ML estimates for known or invented materials (not simulated directly):

With ML-r²SCAN+rVV10 with HSE06 band edges, we obtain for a Ti5Te4 (110) contact to SnP2 (110) [Pa-3] (remark: this method failed a lab check) a Schottky barrier height for electrons of 0.43 eV.

With ML-r²SCAN+rVV10 with HSE06 band edges, we obtain for a ZrRh3 (111) contact to hexagonal CdSe (11-20) (remark: this method failed a lab check) a Schottky barrier height for electrons of -0.24 eV.